Estimated by a model fitted to DFT

Calculations on Cmcm HfSi2(010) on R-3m Bi2Te3(0001) with ML-predicted r²SCAN+rVV10 (remark: this method failed a lab check: work of separation) yield a work of separation of 1.32 J/m².
With ML-predicted r²SCAN+rVV10, we obtain for Fm-3m CoSi2(111) on Pm-3m Fe4N(110) a work of separation of 3.93 J/m².
Calculations on the Ti(0001) (P63/mmc)/SrSn(010) (Cmcm) interface with ML-predicted r²SCAN+rVV10 yield a work of separation of 1.58 J/m².
Calculations on the OsSi(110) (P213)/Ge(110) (Fd-3m) interface with ML-predicted r²SCAN+rVV10 yield a work of separation of 2.6 J/m².
With ML-predicted r²SCAN+rVV10, we obtain for I41/amd Sn(110) on Pm-3m ScF3(100) (remark: this method failed a lab check: work of separation) a work of separation of 0.44 J/m².
With ML-predicted r²SCAN+rVV10, we obtain for the LiOH(001) (P4/nmm)/SrMg2N2(10-11) (P-3m1) interface a work of separation of 0.79 J/m².
With ML-predicted r²SCAN+rVV10, we obtain for the TaSi2(0001) (P6422)/Ni3Si(100) (Pm-3m) interface a work of separation of 5.58 J/m².
With ML-predicted r²SCAN+rVV10, we obtain for Pm-3m YZn(110) on P21/m ZrS3(001) (remark: this method failed a lab check: work of separation) a work of separation of 2.36 J/m².
With ML-predicted r²SCAN+rVV10, we obtain for the Li(111) (Im-3m)/Th(111) (Fm-3m) interface a work of separation of 1.29 J/m².
Calculations on the Ni3Sn4(100) (C2/m)/Pd7Se4(110) (P21212) interface with ML-predicted r²SCAN+rVV10 yield a work of separation of 2.91 J/m².
Calculations on the NdCd(111) (Pm-3m)/NiSb2(010) (Pnnm) interface with ML-predicted r²SCAN+rVV10 yield a work of separation of 2.39 J/m².
Calculations on the ThN(111) (Fm-3m)/SrS2(001) (I4/mcm) interface with ML-predicted r²SCAN+rVV10 (remark: this method failed a lab check: work of separation) yield a work of separation of 3.15 J/m².
Calculations on the ZnO(0001)B (P63mc)/RbCl(100) (Fm-3m) interface with ML-predicted r²SCAN+rVV10 yield a work of separation of 0.82 J/m².
With ML-predicted r²SCAN+rVV10, we obtain for the FeAs2(101) (Pnnm)/ZnIn2Se4(100) (I-4) interface a work of separation of 0.77 J/m².
Calculations on I4/mmm NbPd3(001) on P63/mmc Ru(0001) with ML-predicted r²SCAN+rVV10 yield a work of separation of 5.36 J/m².
Calculations on Fm-3m TiN(100) on Pnnm CuSe2(101) with ML-predicted r²SCAN+rVV10 yield a work of separation of 1.12 J/m².